{"formula": "triclinic Sr3Fe3N5", "sg": "P-1, no. 2", "case": "(10-1) facet", "xc": "ML-DFT-r2SCAN", "estimated gap at face [eV]": 0.4}
{"formula": "monoclinic V2Fe2O7", "sg": "C2/m, no. 12", "case": "(110) facet", "xc": "ML-r2SCAN+U", "estimated gap at face [eV]": 1.1}
{"formula": "CuGe2O5", "sg": "P-1", "case": "(100) surface", "xc": "ML-DFT-r2SCAN", "estimated gap at face [eV]": 1.1}
{"formula": "monoclinic Y5Mo2O12", "sg": "C2/m, no. 12", "case": "(40-1) facet", "xc": "ML-DFT-r2SCAN", "estimated gap at face [eV]": 0.7}
{"formula": "orthorhombic BaMg2O3", "sg": "Immm, no. 71", "case": "(010) facet", "xc": "ML-DFT-r2SCAN", "estimated gap at face [eV]": 3.1}
{"formula": "orthorhombic Li15ZnSi4Sb14", "sg": "Pca21, no. 29", "case": "(120) facet", "xc": "ML-r2SCAN+rVV10", "estimated gap at face [eV]": 0.2}
{"formula": "tetragonal ZnCoGeO4", "sg": "P4122, no. 91", "case": "(110) facet", "xc": "ML-r2SCAN+U", "estimated gap at face [eV]": 1.9}
{"formula": "tetragonal Ca3Hf2O7", "sg": "I4/mmm, no. 139", "case": "(101) facet", "xc": "ML-DFT-r2SCAN", "estimated gap at face [eV]": 3.7}